At the ML-r2SCAN+SOC level, Ca₄Mg₃Ni₃C₁₀N₄ in Pmna, orthorhombic shows a r2SCAN-calculated gap including spin-orbit effects of 0.59 eV.
According to ML-r2SCAN+SOC, RbNa2F3 in I4/mmm has a r2SCAN-calculated gap including spin-orbit effects of 6.75 eV.
At the ML-r2SCAN+SOC level, RbLiSO₄ (lithium rubidium sulphate) in P2₁/c, monoclinic shows a r2SCAN-calculated gap including spin-orbit effects of 6.13 eV.
According to ML-r2SCAN+SOC, Ca₇Be₂Ge₄Sb₂P₈ in C2, monoclinic has a r2SCAN-calculated gap including spin-orbit effects of 0.71 eV.
At the ML-r2SCAN+SOC level, GaPSSe₃ in P1, triclinic shows a r2SCAN-calculated gap including spin-orbit effects of 1.82 eV.
According to ML-r2SCAN+SOC, WMo₃Te₂Se₆ in P6̄m2, hexagonal has a r2SCAN-calculated gap including spin-orbit effects of 0.52 eV.
At the ML-r2SCAN+SOC level, CsTlRhF6 in P312 shows a r2SCAN-calculated gap including spin-orbit effects of 0.44 eV.
At the ML-r2SCAN+SOC level, YTmSe3 in Imm2 (remark: 4f levels left out) shows a r2SCAN-calculated gap including spin-orbit effects of 1.24 eV.
According to ML-r2SCAN+SOC, TiTeO₄ in C2/m, monoclinic has a r2SCAN-calculated gap including spin-orbit effects of 2.27 eV.
At the ML-r2SCAN+SOC level, FrAg₅F₆ in C2/m, monoclinic shows a r2SCAN-calculated gap including spin-orbit effects of 0.63 eV.
According to ML-r2SCAN+SOC, Cs₄Rb₂BiSb in P6̄m2, hexagonal has a r2SCAN-calculated gap including spin-orbit effects of 0.13 eV.
At the ML-r2SCAN+SOC level, CsK₂RbTe₂ in P3̄1m, trigonal shows a r2SCAN-calculated gap including spin-orbit effects of 2.29 eV.
At the ML-r2SCAN+SOC level, Rb2BaPb2S4 in C2/m shows a r2SCAN-calculated gap including spin-orbit effects of 1.35 eV.
At the ML-r2SCAN+SOC level, Cs₂SnICl₃ in I4mm, tetragonal shows a r2SCAN-calculated gap including spin-orbit effects of 1.51 eV.
At the ML-r2SCAN+SOC level, NaMgAs in P4/nmm shows a r2SCAN-calculated gap including spin-orbit effects of 1.65 eV.
According to ML-r2SCAN+SOC, LiAuF2 in I-42d has a r2SCAN-calculated gap including spin-orbit effects of 0.92 eV.
According to ML-r2SCAN+SOC, Li₂₁Mg₅TeP₃Se₂₂ in Pbcm, orthorhombic has a r2SCAN-calculated gap including spin-orbit effects of 1.67 eV.
At the ML-r2SCAN+SOC level, SrSiF₆ (strontium silicofluoride) in R3̄m, rhombohedral shows a r2SCAN-calculated gap including spin-orbit effects of 8.28 eV.
According to ML-r2SCAN+SOC, Ge₉H₁₀N₂ORu in P2₁, monoclinic has a r2SCAN-calculated gap including spin-orbit effects of 1.92 eV.
At the ML-r2SCAN+SOC level, SeOF₂ (seleninyl difluoride) in P2₁/c, monoclinic shows a r2SCAN-calculated gap including spin-orbit effects of 4.92 eV.
According to ML-r2SCAN+SOC, SrBiGaBr₅ in C2/c, monoclinic has a r2SCAN-calculated gap including spin-orbit effects of 1.38 eV.
At the ML-r2SCAN+SOC level, Na2InBO4 in I-4 shows a r2SCAN-calculated gap including spin-orbit effects of 3.04 eV.
According to ML-r2SCAN+SOC, Cs₂ZnO₂ in Cmmm, orthorhombic has a r2SCAN-calculated gap including spin-orbit effects of 2.50 eV.
At the ML-r2SCAN+SOC level, Gd₂₀H₃₀N₄O₁₀ in P1̄, triclinic shows a r2SCAN-calculated gap including spin-orbit effects of 1.11 eV.
According to ML-r2SCAN+SOC, Sr₃MoO₆ in P2₁/c, monoclinic has a r2SCAN-calculated gap including spin-orbit effects of 2.63 eV.
According to ML-r2SCAN+SOC, Ca₂Zr₂TiO₈ in R3m, rhombohedral has a r2SCAN-calculated gap including spin-orbit effects of 3.73 eV.
At the ML-r2SCAN+SOC level, NaLiSiH₆ in C2/m, monoclinic shows a r2SCAN-calculated gap including spin-orbit effects of 3.10 eV.
At the ML-r2SCAN+SOC level, Hf₃Tl₂SiSnO₁₃ in C222, orthorhombic shows a r2SCAN-calculated gap including spin-orbit effects of 1.94 eV.
According to ML-r2SCAN+SOC, Ga₄H₁₁NO₆P₂ in P1̄, triclinic has a r2SCAN-calculated gap including spin-orbit effects of 4.72 eV.
At the ML-r2SCAN+SOC level, Ba₆Sr₃Ca₂ZnO₁₂ in P1̄, triclinic shows a r2SCAN-calculated gap including spin-orbit effects of 2.94 eV.
According to ML-r2SCAN+SOC, K3HBrCl in P21/m has a r2SCAN-calculated gap including spin-orbit effects of 4.16 eV.
According to ML-r2SCAN+SOC, AgBi5Nb4O18 in Cm has a r2SCAN-calculated gap including spin-orbit effects of 2.36 eV.